Calculated results with some random noise added

Q: What does approximate HSE06 give for a complex of a C_O substitution and a F_i interstitial in monoclinic HfO2 (remark: C_O–F_i(+5) can rearrange into a lower defect; C_O–F_i(+5) may not be converged; C_O–F_i(+4) can rearrange into a lower defect; C_O–F_i can rearrange into a lower defect)?
A: The +5/+4 level, VBM-referenced is 1.06 eV.